A fitted model's guesses (not calculations)

We ran ML-r2SCAN+D3 on amorphous Ge32Se42Si26 (remark: a learned potential made the glass) and found that its energy of formation per atom is -0.11 eV per atom.

We ran ML-DFT-r2SCAN on amorphous SiO2/HfO2 with a mixed-oxide dipole layer (75% Cs, 25% Nb) (remark: a learned potential made the glass; this method failed a lab check; the HfO2 is largely crystalline) and found that its threshold-voltage change (ΔVTH) is -1.732 V.

When amorphous Zr38Hf28P22Si12 oxynitride with 50% N is calculated with ML-r2SCAN with HSE06's shift (remark: a learned potential made the glass; this method failed a lab check), the estimated Tauc-plot optical bandgap is 3.44 eV.

When the β-AlIn0.5Ga0.5O3/β-(Al0.375Ga0.625)2O3 interface, strained to β-Ga2O3 (010) is calculated with an ML model of a dielectric-dependent hybrid+SOC (remark: this method failed a lab check), the Ec(β-Al0.75Ga1.25O3) - Ec(β-AlIn0.5Ga0.5O3) is 0.74 eV.

When La14Te21Pd7Xe (Ibca, orthorhombic) is calculated with ML-DFT-r2SCAN, the lattice contribution to the thermal conductivity at 300 K (directional average, single isotope per element, r2SCAN + BTE) is 0.61 W/(m K).

We ran ML-r2SCAN with HSE06's shift on amorphous ZnOxNy (N/(N+O) = 0.46) (remark: a learned potential made the glass; this method failed a lab check) and found that its estimated Tauc-plot optical bandgap is 1.82 eV.

When SnSr3O (P6_3/mmc, hexagonal) is calculated with ML-DFT-HSE06, the formation energy per atom is -1.54 eV per atom.

We ran ML-r2SCAN with HSE06 band edges on Se on P's site in IrP3 (Im-3) (remark: further charges may be stable) and found that its acceptor level (-1/0) above Ev is 0.15 eV.

We ran ML-DFT-r2SCAN on a dilute solid solution of silicon in Pd (Fm-3m, cubic) and found that its impurity solution energy relative to its pure element is -1.83 eV.

When amorphous Hf0.46W0.36Ge0.11Ti0.07O2.36 is calculated with ML-r2SCAN with HSE06's shift (remark: a learned potential made the glass; this method failed a lab check), the estimated Tauc-plot optical bandgap is 4.20 eV.

When Ba2CuTe3 (C2/m) is calculated with ML-DFT-r2SCAN, the formation energy per atom is -1.34 eV per atom.

When KTlSe (11-24) (P6_3/mmc, hexagonal) is calculated with ML-r2SCAN+rVV10, the VBM depth below vacuum is 3.68 eV.

We ran ML-r2SCAN with HSE06 band edges on Cr_{Si} in grossular (Al2Ca3Si3O12) (remark: further charges may be stable) and found that its acceptor level (-1/0) above Ev is 4.29 eV.

When Ho4O4S3 (Amm2, orthorhombic) is calculated with ML-DFT-r2SCAN (remark: without LO-TO splitting), the top zone-centre optical mode is 586 cm-1.

We ran ML-r2SCAN+rVV10 on Mg5TeSe4 (120) (I-4, tetragonal) and found that its VBM depth below vacuum is 6.25 eV.

We ran ML-DFT-r2SCAN on the (132) surface of MgScHfN3 (Imm2) and found that its VBM depth below vacuum is 4.02 eV.

We ran ML-r2SCAN+U on Dy6Mn3Ni3B12W8O48 (P2_1/c, monoclinic) and found that its hole mass is 13.3 m₀.

When HgEuSbF (P4/nmm, tetragonal) is calculated with ML-PBEsol+U (remark: without LO-TO splitting), the top zone-centre optical mode is 216 cm-1.

We ran ML-RPBE on the (122) surface of TmBiTe3 (P21/m) and found that its RPBE-calculated hydrogen adsorption energy ΔE_H* is 0.91 eV.

When the InGaSb (In fraction 0.5)/In0.4375Al0.5625P0.75Sb0.25 interface, strained to In0.1875Al0.8125Sb (001) is calculated with ML-HSE06+SOC (remark: this method failed a lab check), the Ev(In0.5Ga0.5Sb) - Ev(In0.4375Al0.5625P0.75Sb0.25) is 0.53 eV.

When Al28Si6P21 (P-4m2, tetragonal) is calculated with ML-DFT-PBEsol, the shear modulus is 38.8 GPa.

We ran ML-r2SCAN+U+rVV10 on Pd2SrBaSe8O20 (Aea2, orthorhombic) and found that its shear modulus is 18.3 GPa.

We ran ML-r2SCAN+rVV10 on amorphous Ti60S21Zr19 oxide (remark: a learned potential made the glass) and found that its Young modulus is 92 GPa.

When PtAgSr2O6 (P2_1/c, monoclinic) is calculated with ML-DFT-r2SCAN, the formation energy per atom is -1.51 eV per atom.